Estimates for ideal, clean interfaces

## trigonal AgScSe₂ (0001) on rhombohedral Sr₂NBr (0001)
ML-estimated r2SCAN+rVV10 results
W_sep: 0.46 J/m2

## orthorhombic PdSi (101) on hexagonal CdS (101̄0)
ML-estimated r2SCAN+rVV10 results
remark: this method failed a lab check: work of separation
W_sep: 1.1 J/m2

## Zn (0001) on Ti-terminated CaTiO₃ (010)
ML-estimated r2SCAN+rVV10 results
remark: this method failed a lab check: a work of adhesion's change between two substrates
W_sep: 0.7 J/m2

## Sn (100) on Ca-terminated CaTiO₃ (010)
ML-estimated r2SCAN+rVV10 results
remark: this method failed a lab check: a work of adhesion's change between two substrates
W_sep: 0.53 J/m2

## Rh (111) on LiAlO₂ (100)
ML-estimated r2SCAN+rVV10 results
remark: this method failed a lab check: a work of adhesion's change between two substrates
W_sep: 0.77 J/m2

## hexagonal Re (0001) on orthorhombic AlO₂H (100)
ML-estimated r2SCAN+rVV10 results
remark: this method failed a lab check: work of separation
W_sep: 0.58 J/m2

## hcp Os (0001) on tetragonal Cu₂HgGeS₄ (103)
ML-estimated r2SCAN+rVV10 results
remark: this method failed a lab check: work of separation
W_sep: 2.88 J/m2

## rhombohedral Bi (011̄2) on monoclinic TaSe₃ (101̄)
ML-estimated r2SCAN+rVV10 results
W_sep: 0.27 J/m2

## tetragonal WB (001) on tetragonal SnO₂ (100)
ML-estimated r2SCAN+rVV10 results
remark: this method failed a lab check: work of separation
W_sep: 2.07 J/m2

## monoclinic MoO₂ (100) on L12 VIr₃ (111)
ML-estimated r2SCAN+rVV10 results
W_sep: 2.77 J/m2

## Fm-3m NaCl(110) on F-43m Li2AgSb(110)
ML-estimated r2SCAN+rVV10 results
W_sep: 0.45 J/m2

## fluorite CaF₂ (110) on tetragonal Si₃Ge (110) [diamond structure (100)]
ML-estimated r2SCAN+rVV10 results
W_sep: 0.62 J/m2

## Cmcm YGe(001) on R-3m RbLaS2(0001)
ML-estimated r2SCAN+rVV10 results
remark: this method failed a lab check: work of separation
W_sep: 0.2 J/m2

## Sc (0001) on W₅Si₃ (101)
ML-estimated r2SCAN+rVV10 results
remark: this method has passed no lab check, and failed one on pairs that react
W_sep: 4.05 J/m2

## hexagonal CdS (101̄0) on rhombohedral RbLuSe₂ (112̄0)
ML-estimated r2SCAN+rVV10 results
W_sep: 0.66 J/m2

## cubic ZrRu (100) on hexagonal Hf (101̄0)
ML-estimated r2SCAN+rVV10 results
W_sep: 5.33 J/m2

## Ti (0001) on CaWO₄ (112)
ML-estimated r2SCAN+rVV10 results
remark: this method failed a lab check: a work of adhesion's change between two substrates
W_sep: 2.32 J/m2

## cubic GaP (110) on chalcopyrite AgAlTe₂ (101)
ML-estimated r2SCAN+rVV10 results
W_sep: 0.59 J/m2

## cubic LuRh₂ (110) on cubic InP (110)
ML-estimated r2SCAN+rVV10 results
remark: this method failed a lab check: work of separation
W_sep: 2.89 J/m2

## P6/mmm NbAu2(11-20) on Fm-3m NbN(100)
ML-estimated r2SCAN+rVV10 results
W_sep: 2.54 J/m2

## tetragonal WSi₂ (001) on oP₁₀-CrB₄ (100)
ML-estimated r2SCAN+rVV10 results
W_sep: 4.52 J/m2

## rhombohedral PdCoO₂ (011̄5) on cubic Nb₃Sn (111)
ML-estimated r2SCAN+rVV10 results
W_sep: 4.17 J/m2

## rhombohedral KYS₂ (101̄4) on cubic NaBr (110)
ML-estimated r2SCAN+rVV10 results
W_sep: 0.43 J/m2

## P-6m2 ZrTe(10-11) on F-43m ScPtSb(110)
ML-estimated r2SCAN+rVV10 results
remark: this method failed a lab check: work of separation
W_sep: 1.93 J/m2

## Pnma Ir2Si(001) on Pbcn BiVO4(001)
ML-estimated r2SCAN+rVV10 results
remark: this method failed a lab check: work of separation
W_sep: 1.41 J/m2

## Pnnm Zr2Se(010) on P63mc CdSe(10-10)
ML-estimated r2SCAN+rVV10 results
remark: this method failed a lab check: work of separation
W_sep: 1.62 J/m2

## Na (110) on PtCoO₂ (112̄0)
ML-estimated r2SCAN+rVV10 results
remark: this method has passed no lab check, and failed one on pairs that react
W_sep: 1.6 J/m2

## hexagonal TiB₂ (101̄1) on hexagonal MoC (101̄0)
ML-estimated r2SCAN+rVV10 results
W_sep: 4.48 J/m2

## cubic SrHg (111) on bcc Ta (100)
ML-estimated r2SCAN+rVV10 results
W_sep: 2.13 J/m2

## hexagonal Ta₂AlC (0001) on tetragonal MoSi₂ (110)
ML-estimated r2SCAN+rVV10 results
W_sep: 5.04 J/m2

## CuZn (110) on SrO (001)
ML-estimated r2SCAN+rVV10 results
remark: this method failed a lab check: a work of adhesion's change between two substrates
W_sep: 0.9 J/m2

## rock-salt InTe (111) on SiO₂ (101) (P4₁2₁2)
ML-estimated r2SCAN+rVV10 results
remark: this method failed a lab check: work of separation
W_sep: 1.62 J/m2